Surrogate-model predictions

polar orthorhombic HfO2, Ca substituting for Hf next to Sn on the Hf site | ML-estimated HSE06 | binding energy evaluated at the conduction band's bottom: -0.39 eV